Al2Sc7Te2 (Imm2), (Al_Te + Te_Al) defect complex, charge: 0; ML-DFT (r2SCAN); energy cost of swapping two nearby atoms 0.8 eV